Surrogate-model predictions

Formula	System	Method	Remark	Result
monoclinic HfO2	first-neighbour pair formed by a single Se atom replacing O and a single Ba atom replacing Hf	ML-HSE06	shallow levels aren't counted	+2/0 level relative to the VBM 2.06 eV
4H-SiC	O in place of one Si atom paired with a Li interstitial	estimated HSE06	-	binding energy (positive if they attract) (O_Si(-2) + Li_i(+1) → O_Si–Li_i(-1)) 3.12 eV
SiGe, ordered as zinc blende (the real alloy is random)	Al_Si substitution next to a K interstitial	ML-HSE06	-	neutral binding energy 1.53 eV
theta-Al2O3	In_Al-Te_O pair	ML-HSE06	-	binding energy (positive if they attract) (between neutral defects) 0.25 eV